| compound | space group | theory | Im ε_inter at ħω = 1.25 eV |
|---|---|---|---|
| RuIrGaAl | F4̄3m | ML-r2SCAN | 2.5 |
| Zr₂₄TaV₂ | I4/mmm | ML-r2SCAN | 35 |
| Y₃Ag₂Sc | P4/mmm | ML-r2SCAN | 21 |
| LaPd₂Au | R3̄m | ML-r2SCAN | 23 |
| La2Ir4AuGa3 | P-4m2 | ML-r2SCAN | 31 |
| Ca2PdGe | Amm2 | ML-r2SCAN | 14 |
| La9Co3Cu4Ni3Pt7 | C2/m | ML-r2SCAN | 30 |
| Y₂NiGe₆ | Cmmm | ML-r2SCAN | 29 |
| Ta₄Si₇Ni₁₂Mo | P6̄ | ML-r2SCAN | 32 |
| SrCu₃In₃ | Pmmn | ML-r2SCAN | 33 |
| Ti8Al7Au49 | Fmmm | ML-r2SCAN | 37 |
| BaAgAu₂In | I4̄m2 | ML-r2SCAN | 28 |